# A fitted model's guesses for possibly hypothetical materials

ML-r²SCAN+rVV10 run on orthorhombic SrAcAgTe₂Se (Cmcm, no. 63) finished: ΘD = 194 K
ML-r²SCAN+rVV10 run on Ag(001) on La2SiO5(−101) (X1 oxyorthosilicate structure) (remark: this method failed a lab check) finished: adhesion work (no more than twice the surface energy of the metal) = 0.7 J m-2
ML-r²SCAN+rVV10 run on orthorhombic Nb₅Pb₂Te₂ (Cmmm, no. 65) finished: position of the reflectivity dip = 464 nm
ML-r²SCAN+rVV10 run on pyrite-type PdSb₂(100)/hexagonal BaNiO₃(11-20) junction finished: shortest distance across the interface = 2.0 angstrom
ML-DFT-r2SCAN run on V4Zn3Fe12Co5 (Cmcm) finished: F_vib(200 K) = 23 meV atom⁻¹
ML-DFT-r2SCAN run on tetragonal SmPd₂Ge₂ (I4/mmm, no. 139) finished: abs. cross section per particle volume (small sphere in water, 700–1350 nm) = 6.6 μm²/μm³
ML-r²SCAN+rVV10 run on rhombohedral Ca₃Co₂O₆ (R-3c, no. 167) finished: maximum local moment m_max = 2.5 μB
ML-DFT-r2SCAN run on tetragonal ScNiPdSi₃ (I4/mmm, no. 139) finished: sound velocity vT (shear mode) = 3.8 km/s